Properties predicted by machine learning for possibly hypothetical materials (not simulated directly)

- ordered Ga0.5Al0.5P (No. 115), Si-on-P substitution: ML-DFT-HSE06 (remark: further charges may be stable) E(0/−) - E_VBM 0.50 eV
- R-3 SbI3(0001) covered by F-43m CdS(110): ML-r²SCAN+rVV10 (remark: this method failed a lab check) work of separation 0.23 J m-2
- Pm-3m NiAl(110) contact on P63/mmc WSe2(0001): ML-r²SCAN+rVV10 with HSE06 band edges (remark: this method failed a lab check) electron Schottky barrier 0.63 eV
- TiV2O5 (No. 63): ML-DFT-r2SCAN total (electronic + ionic) dielectric constant 18.9
- Zr (No. 194), Ru in dilute solid solution: ML-DFT-r2SCAN solution energy relative to the elemental solute 0.43 eV
- SrYCuS3 (No. 62): ML-DFT-r2SCAN (remark: without LO-TO splitting) maximum zone-center phonon frequency (no LO-TO splitting) 314 cm^-1
- SrPbS2 (P4/mmm): ML-r²SCAN+rVV10 estimated energy gap 1.11 eV
- Ga6Pt3Cu (No. 11), (10-1) facet: ML-RPBE RPBE adsorption energy of H 0.05 eV